Surrogate-model predictions

* Te2O5(001)/PbF2(111): estimated r2SCAN+rVV10 W_sep 0.56 J/m2
* monoclinic Ga2O3(100)/AcOCl(001): estimated r2SCAN+rVV10 W_sep 0.55 J/m2
* Th(111)/MoP(0001): estimated r2SCAN+rVV10 W_sep 3.79 J/m2
* InGaAs2(100) [zincblende (110)]/CuAlTe2(001): estimated r2SCAN+rVV10 W_sep 0.79 J/m2